A fitted model's guesses for possibly hypothetical materials (not first-principles results).

formula	space group	system	functional	work function Φ [eV]
CaCu4Ga	P-6m2	(11-23) surface	ML-r2SCAN	3.74
CoPt$_2$	Cmcm	(310) surface	ML-r2SCAN	5.19
ScCo$_4$Au$_3$	Pmn2$_1$	(101) surface	ML-r2SCAN+rVV10	4.49
Hf$_4$CoN$_2$	Cmcm	(130) surface	ML-r2SCAN	3.72